Estimates, from a fitted model

For each compound: ML-estimated band gap [eV]; ML-estimated highest optical phonon frequency [cm⁻¹]; ML-estimated Debye characteristic temperature [kelvins]; ML-estimated tensile modulus [GPa]; ML-estimated point of fusion [kelvin]
Sn0.04Zn2MoSe0.96O7: 4.25 959 299 54 1057
LiCl0.01Br0.99: 7.41 175 257 39.5 811
ScCs0.95Rb0.05S2: 3.13 353 286 74 1707
Lu0.74Ho0.26VO4: 3.67 906 408 144 2005
Cs2AgIF2: 3.57 282 135 22.7 769
NdFeTeO: 1.14 461 233 87 1734
HgSeCl: 2.36 304 137 28.5 630
Rb3P6N11: 4.77 1260 529 150 1297